crystal; space group; theory; minimum unscreened plasma energy over polarizations [eV]
Cu2AuGeTe4; I-42m; ML-r²SCAN+rVV10; 2.75
Hf2Al2GaS2; P3m1; ML-r2SCAN; 1.56
Mn3Pd12Pt; P4/mmm; ML-r2SCAN; 4.67
ThPd2; P6/mmm; ML-r2SCAN; 4.15
TiCoNiCu; Pmmm; ML-r2SCAN; 2.46
La2MnNi2; Immm; ML-r2SCAN; 2.34
CaNiSn; I4/mmm; ML-r2SCAN; 2.88
TiIr2Zn; Fm-3m; ML-r2SCAN; 1.75
Zr2Pd2CuIrIn2; P-4m2; ML-r2SCAN; 3.95
Sc2PtAl8; P4/mmm; ML-r2SCAN; 3.24
Ta7Cr; C2/m; ML-r2SCAN; 4.64
Dy6FeC2; P-62m; ML-r²SCAN+rVV10; 1.18
SmRh2Ge2; I4/mmm; ML-r2SCAN; 3.50
V4Ir5Zn; P4/mmm; ML-r2SCAN; 4.45
Ac3Nb2AlCd6Sn; P4/mmm; ML-r2SCAN; 2.04
Na3CrSn5Bi4; C2/m; ML-r²SCAN+rVV10; 1.62